Surrogate-model predictions

When the nearest-neighbour configuration of an extra H atom between lattice sites and Mn occupying one B site in BN (space group F-43m) is calculated with surrogate HSE06 (remark: shallow levels aren't counted), the position of the +2/+1 level above the VBM is 0.47 eV.
We ran ML-HSE06 on a Fe_Al substitution beside Fe substituting for Al in α-Al2O3 (remark: shallow levels aren't counted) and found that its location of ε(-2/-3) above the valence band edge is 7.8 eV.
When one Ga atom in an interstitial position with interstitial Co as its nearest neighbour in wurtzite GaN is calculated with surrogate HSE06 (remark: shallow levels aren't counted), the position of the +1/0 level above the VBM is 2.98 eV.
When Re on Ga's site next to Y on In's site in In0.5Ga0.5As, with In and Ga in alternate (001) planes (the real alloy is mostly random) is calculated with ML-estimated HSE06 (remark: shallow levels aren't counted), the ε(+2/+1) − E_V is 0.15 eV.
When the nearest-neighbour configuration of Sc on the Zr sublattice and the Ba-on-Zr substitution in monoclinic ZrO2 (space group P21/c) is calculated with ML-predicted HSE06 (remark: shallow levels aren't counted), the transition level for 0/-1 relative to the VBM is 0.91 eV.
When tungsten replacing a cerium atom next to a Na_i interstitial in ceria (CeO2) (space group Fm-3m) is calculated with ML-HSE06 (remark: shallow levels aren't counted), the transition level above valence band (+1/0) is 3.22 eV.
We ran ML-HSE06 on a nearest-neighbor pair of interstitial copper and an iron atom occupying a hafnium site in polar orthorhombic HfO2 (remark: shallow levels aren't counted) and found that its transition level above valence band (+2/+1) is 0.9 eV.
When the Si vacancy as a nearest neighbour of substitutional Y on the Si site in quartz (SiO2) (space group P3221) is calculated with ML-predicted HSE06 (remark: shallow levels aren't counted), the transition level for -1/-2 relative to the VBM is 4.47 eV.
We ran ML-estimated HSE06 on the Na_Mg-Se_O complex in rock-salt MgO (remark: shallow levels aren't counted) and found that its transition level above valence band (+3/+2) is 0.34 eV.
When the 1NN complex of the O_N substitutional defect with the Si_i defect in beta-Si3N4 is calculated with surrogate HSE06 (remark: shallow levels aren't counted), the thermodynamic -2/-3 level above the valence band is 5.46 eV.
When a single Re atom replacing Hf in the first coordination shell of Sr at a site normally held by Hf in HfZrO4 (space group Pc) (an ordered alloy) is calculated with ML-HSE06 (remark: shallow levels aren't counted), the -2/-3 thermodynamic level (from VBM) is 4.85 eV.
We ran estimated HSE06 on the Sr_Be-N_i pair in wurtzite BeO (remark: shallow levels aren't counted) and found that its +3/+2 ionization level above the VBM is 0.14 eV.
When a vacancy on the Sc sublattice next to Ge substituting for Sc in cubic Sc2O3 is calculated with surrogate HSE06 (remark: shallow levels aren't counted), the +1/-2 ionization level above the VBM is 1.65 eV.
We ran ML-HSE06 on the first-neighbour pair formed by Al substituting for Ge and substitutional Be on the Ge site in quartz-type GeO2 (remark: shallow levels aren't counted) and found that its position of the -1/-2 level above the VBM is 3.24 eV.
We ran ML-HSE on Re on In's site next to interstitial vanadium (V, which isn't a vacancy) in InGaZnO4 (space group P2/m) (an ordered alloy) (remark: shallow levels aren't counted) and found that its E(+2/+1) - E_VBM is 2.29 eV.
When the N_P-Mn_i complex in zinc-blende InP is calculated with surrogate HSE06 (remark: shallow levels aren't counted), the transition level above valence band (+1/0) is 1.05 eV.
We ran surrogate HSE06 on the first-neighbour pair formed by a single Li interstitial and a single Cu interstitial in 3C-SiC (remark: shallow levels aren't counted) and found that its transition level above valence band (+2/0) is 1.64 eV.
We ran ML-HSE06 on K replacing a Ca atom next to Nb substituting for Ca in CaF2 (space group Fm-3m) (remark: shallow levels aren't counted) and found that its transition level for 0/-1 relative to the VBM is 7.63 eV.
When the W_Ga-V_As complex in cubic GaAs is calculated with estimated HSE06 (remark: shallow levels aren't counted), the transition level above valence band (+1/0) is 0.61 eV.
When the Lu-on-Ga substitution and one Mn atom in place of a host Ga atom side by side in zinc-blende GaP (space group F-43m) is calculated with estimated HSE06 (remark: shallow levels aren't counted), the transition level above valence band (0/-1) is 0.66 eV.
We ran surrogate HSE06 on the 1NN complex of B at a site normally held by Al with Re occupying one Al site in wurtzite AlN (remark: shallow levels aren't counted) and found that its thermodynamic +1/0 level above the valence band is 3.31 eV.
We ran ML-HSE06 on an extra, interstitial Cu atom next to an extra, interstitial H atom in diamond (remark: shallow levels aren't counted) and found that its +1/0 level, VBM-referenced is 1.55 eV.
When a nearest-neighbor pair of interstitial hydrogen and substitutional sulfur on the oxygen sublattice in bixbyite In2O3 (space group Ia-3) is calculated with estimated HSE06 (remark: shallow levels aren't counted), the thermodynamic charge transition level (+5/+3) from the valence band is 0.53 eV.
When a nearest-neighbor pair of interstitial Co and a vacant O site in beta-Ga2O3 (space group C2/m) is calculated with surrogate HSE06 (remark: shallow levels aren't counted), the transition level for +4/+3 relative to the VBM is 1.75 eV.